Estimates for ideal, clean interfaces

Compound  Theory  Remark  Work of separation [J/m²]
LaTaO4(001) (P21/c)/CaGeN2(110) (I-42d)  ML-estimated r2SCAN+rVV10  -  1.31
TiAl3(001) (I4/mmm)/VP(10-10) (P63/mmc)  ML-estimated r2SCAN+rVV10  -  3.33
Zr(0001) on Y-ended YB2(0001) (aluminium diboride structure)  ML-estimated r2SCAN+rVV10  this method has passed no lab check, and failed one on pairs that react  2.51
MgAu(100) (Pm-3m)/Mo2N(100) (I41/amd)  ML-estimated r2SCAN+rVV10  -  2.27
F-43m SiC(100) on P4/nmm BiOCl(001)  ML-estimated r2SCAN+rVV10  -  0.71
Pb3O4(110) (Pbam)/Bi2Se3(0001) (R-3m)  ML-estimated r2SCAN+rVV10  -  0.27
TiSi2(111) (Fddd)/Hf3AlN(001) (Cmcm)  ML-estimated r2SCAN+rVV10  -  2.82
Ba2ZnN2(101) (I4/mmm)/RbYS2(11-20) (R-3m)  ML-estimated r2SCAN+rVV10  -  1.08
CoGe(100) (C2/m)/WSi2(001) (I4/mmm)  ML-estimated r2SCAN+rVV10  -  3.12
LaPb3(110) (Pm-3m)/IrO2(110) (P42/mnm)  ML-estimated r2SCAN+rVV10  -  2.95
Ti5Si3(10-10) (P63/mcm)/Na2S5(011) (Pnma)  ML-estimated r2SCAN+rVV10  this method failed a lab check: work of separation  3.55
YPt2(111) (Fd-3m)/MgI2(0001) (P-3m1)  ML-estimated r2SCAN+rVV10  this method failed a lab check: work of separation  0.55
P4/nmm BiOF(001) on I4/mmm Sr4P2O(101)  ML-estimated r2SCAN+rVV10  -  0.89
W(100) (Im-3m)/Nb3Si2(110) (P4/mbm)  ML-estimated r2SCAN+rVV10  -  5.61
MgCN2(11-20) (R-3m)/ZnSb2O6(100) (P42/mnm)  ML-estimated r2SCAN+rVV10  -  0.94
Al(111) (Fm-3m)/PtSb(10-11) (P63/mmc)  ML-estimated r2SCAN+rVV10  -  2.61
I-42m V3S(110) on Fd-3m LaRh2(111)  ML-estimated r2SCAN+rVV10  -  2.34
TaB(010) (Cmcm)/PtS2(0001) (P-3m1)  ML-estimated r2SCAN+rVV10  this method failed a lab check: work of separation  2.96
baddeleyite-structured HfO2(111) covered by Cu(001)  ML-estimated r2SCAN+rVV10  this method failed a lab check: a work of adhesion's change between two substrates  1.07
Rb2HgO2(001) (I4/mmm)/Cu2GeS3(010) (Cc)  ML-estimated r2SCAN+rVV10  -  0.26
CaTi2O4(010) (Cmcm)/Ti5Se4(100) (I4/m)  ML-estimated r2SCAN+rVV10  -  1.01
CoS2(100) (Pa-3)/RuS2(100) (Pa-3)  ML-estimated r2SCAN+rVV10  this method failed a lab check: work of separation  1.41
TaIr3(100) (Pm-3m)/ZrB12(100) (Fm-3m)  ML-estimated r2SCAN+rVV10  -  5.55
Sr3V2O8(01-12) (R-3m)/LaTaO4(100) (P21/c)  ML-estimated r2SCAN+rVV10  -  1.44